compound  method  remark  electron barrier [eV]
P63/mmc Pt2B(0001) on Pnma BaBr2(001)  ML-r2SCAN+rVV10 with HSE06 band edges  this method failed a lab check  2.37
TiSi2(001) (Cmcm)/MoS2(0001) (R3m) stack  ML-r2SCAN+rVV10 with HSE06 band edges  this method failed a lab check  0.43
Ni2Si(001) (Pnma)/MgPdF6(01-12) (R-3) stack  ML-r2SCAN+rVV10 with HSE06 band edges  this method failed a lab check  0.91
P42/mnm IrO2(101) on P4/nmm LaOBr(001)  ML-r2SCAN+rVV10 with HSE06 band edges  this method failed a lab check  2.23
PrCd(110) (Pm-3m)/GaSe(0001) (P-6m2) stack  ML-r2SCAN+rVV10 with HSE06 band edges  this method failed a lab check; 4f levels left out  0.68
I4/mmm In(101) on Cmce KO(110)  ML-r2SCAN+rVV10 with HSE06 band edges  this method failed a lab check  2.11
C2/m Ta2Te3(20-1) on P63mc ZnS(10-10) [4H polytype]  ML-r2SCAN+rVV10 with HSE06 band edges  this method failed a lab check  2.04
ScPt3(111) (Pm-3m)/Ba3As2O8(01-12) (R-3m) stack  ML-r2SCAN+rVV10 with HSE06 band edges  this method failed a lab check  2.16
ZrIr3(110) (Pm-3m)/OsP2(101) (Pnnm) stack  ML-r2SCAN+rVV10 with HSE06 band edges  this method failed a lab check  0.66
P6/mmm YSi2(10-10) on P-3c1 Mg4Ta2O9(0001)  ML-r2SCAN+rVV10 with HSE06 band edges  this method failed a lab check  2.92
La(100) (Fm-3m)/B(10-11) (R-3m) stack  ML-r2SCAN+rVV10 with HSE06 band edges  this method failed a lab check  1.29
Fddd TiSi2(010) on F-43m BSb(110)  ML-r2SCAN+rVV10 with HSE06 band edges  this method failed a lab check  1.04